These calculated values have been blurred a little, so none is exact

## wurtzite gallium nitride (P63mc), Li-Sc pair (Li_Ga–Sc_Ga)
approximate HSE results
complex binding energy (energy released on pairing) for (Li_Ga–Sc_Ga)⁺¹ from Li_Ga⁺¹ + Sc_Ga⁰: 0.32 eV

## bixbyite indium oxide (Ia-3), Mo-Zr pair (Mo_In–Zr_In)
approximate HSE results
complex binding energy (energy released on pairing) for (Mo_In–Zr_In)⁺² from Mo_In⁺¹ + Zr_In⁺¹: -0.26 eV

## alpha-alumina, Cl-La pair (Cl_O–La_Al)
approximate HSE results
complex binding energy (energy released on pairing) for neutral defects: 1.22 eV

## β-Ga2O3 (C2/m), Be on Ga's site next to Mg on Ga's site
approximate HSE results
complex binding energy (energy released on pairing) for neutral defects: 0.91 eV

## diamond cubic silicon, P-P pair (P_Si–P_Si)
approximate HSE results
complex binding energy (energy released on pairing) for EF = Ev + Eg/2: -0.78 eV

## h-boron nitride, Al-Be pair (Al_B–Be_B)
approximate HSE results
complex binding energy (energy released on pairing) for (Al_B–Be_B)⁻¹ from Al_B⁰ + Be_B⁻¹: -0.08 eV

## monoclinic hafnium oxide (P21/c), Lu-Sc pair (Lu_Hf–Sc_Hf)
approximate HSE results
remark: the host may rearrange around Lu_Hf–Sc_Hf(+2); the host may rearrange around Sc_Hf(+1)
complex binding energy (energy released on pairing) for (Lu_Hf–Sc_Hf)⁺² from Lu_Hf⁺¹ + Sc_Hf⁺¹: 0.98 eV

## wurtzite BeO (P63mc), vacancy of O next to a vacancy of O
approximate HSE results
remark: v_O–v_O(+4) may not be converged
complex binding energy (energy released on pairing) for (V_O–V_O)⁺⁴ from V_O⁺² + V_O⁺²: -2.31 eV

## wurtzite aluminum nitride (P63mc), vacancy-vacancy pair (V_Al–V_N)
approximate HSE results
remark: v_Al can rearrange into a lower defect
complex binding energy (energy released on pairing) for (V_Al–V_N)⁰ from V_Al⁻¹ + V_N⁺¹: 2.94 eV

## zinc-blende gallium arsenide, As-Zn pair (As_Ga–Zn_Ga)
approximate HSE results
complex binding energy (energy released on pairing) for neutral defects: 1.17 eV

## zinc-blende gallium phosphide (F-43m), N-vacancy pair (N_P–V_Ga)
approximate HSE results
remark: N_P–v_Ga can rearrange into a lower defect; v_Ga can rearrange into a lower defect
complex binding energy (energy released on pairing) for (N_P–V_Ga)⁰ from N_P⁰ + V_Ga⁰: 0.45 eV

## C (Fd-3m), Mg on C's site next to Mg on C's site
approximate HSE results
remark: Mg_C–Mg_C(+2) is lower with its parts further apart; Mg_C–Mg_C(+2) may not be converged; a lower state of Mg_C–Mg_C(+2) may be missing
complex binding energy (energy released on pairing) for (Mg_C–Mg_C)⁺² from Mg_C⁺¹ + Mg_C⁺¹: 3.39 eV

## α-quartz germanium dioxide, P-Y pair (P_Ge–Y_Ge)
approximate HSE results
remark: Y_Ge can rearrange into a lower defect
complex binding energy (energy released on pairing) for (P_Ge–Y_Ge)⁰ from P_Ge⁺¹ + Y_Ge⁻¹: 1.23 eV

## monoclinic zirconia, Cl-Sc pair (Cl_O–Sc_Zr)
approximate HSE results
remark: the host may rearrange around Cl_O–Sc_Zr(+4); the host may rearrange around Cl_O(+3); the host may rearrange around Sc_Zr(+1)
complex binding energy (energy released on pairing) for (Cl_O–Sc_Zr)⁺⁴ from Cl_O⁺³ + Sc_Zr⁺¹: 0.98 eV

## low quartz (silica), B-H pair (B_Si–H_i)
approximate HSE results
remark: B_Si–H_i(-2) is lower with its parts further apart; the host may rearrange around B_Si–H_i(-2)
complex binding energy (energy released on pairing) for (B_Si–H_i)⁻² from B_Si⁻¹ + H_i⁻¹: -1.11 eV

## bixbyite scandium oxide, Al-Mg pair (Al_Sc–Mg_Sc)
approximate HSE results
complex binding energy (energy released on pairing) for (Al_Sc–Mg_Sc)⁰ from Al_Sc⁰ + Mg_Sc⁰: 0.14 eV

## wurtzite zinc oxide, Na-S pair (Na_Zn–S_O)
approximate HSE results
remark: Na_Zn–S_O(+5) can rearrange into a lower defect; the host may rearrange around Na_Zn–S_O(+5); Na_Zn–S_O(+5) may not be converged; a level of Na_Zn may be missing; the host may rearrange around S_O(+2)
complex binding energy (energy released on pairing) for p-type limit, EF = Ev: 4.5 eV

## cubic yttrium oxide (Ia-3), Al-Ca pair (Al_Y–Ca_Y)
approximate HSE results
complex binding energy (energy released on pairing) for (Al_Y–Ca_Y)⁰ from Al_Y⁺¹ + Ca_Y⁻¹: 0.38 eV

## IGZO (P2/m), Li-vacancy pair (Li_Zn–V_O), ordered alloy phase
approximate HSE results
complex binding energy (energy released on pairing) for p-type limit, EF = Ev: -0.06 eV

## MgO (Fm-3m), F on O's site next to N on O's site
approximate HSE results
complex binding energy (energy released on pairing) for (F_O–N_O)⁺¹ from F_O⁺¹ + N_O⁰: 0.52 eV

## 4H-silicon carbide, vacancy-vacancy pair (V_C–V_C)
approximate HSE results
complex binding energy (energy released on pairing) for (V_C–V_C)⁺¹ from V_C⁰ + V_C⁺¹: 1.59 eV

## zinc-blende ZnSe (F-43m), Al-vacancy pair (Al_Zn–V_Se)
approximate HSE results
complex binding energy (energy released on pairing) for (Al_Zn–V_Se)⁺³ from Al_Zn⁺¹ + V_Se⁺²: -1.28 eV

## zinc-blende Si0.5Ge0.5 (F-43m), B-B pair (B_Ge–B_Si), ordered alloy phase
approximate HSE results
remark: B_Si(-1) can rearrange into a lower defect
complex binding energy (energy released on pairing) for neutral defects: -1.08 eV

## 2H-WSe2 (P63/mmc), Re on W's site next to interstitial H
approximate HSE results
remark: the donor level of Re_W is probably too deep
complex binding energy (energy released on pairing) for EF = Ev + Eg/2: 0.19 eV